Output of a DFT surrogate for known or invented materials (not first-principles results)

δ-ZnCl2(110)/orthorhombic CaSc2O4(001) heterointerface / ML-r2SCAN+rVV10 with HSE06 band edges / VBO (ZnCl2 − CaSc2O4) -0.8 eV
rock-salt LiI(100)/cubic CoCr2O4(100) heterointerface / ML-r2SCAN+rVV10 with HSE06 band edges / VBO (LiI − CoCr2O4) 0.4 eV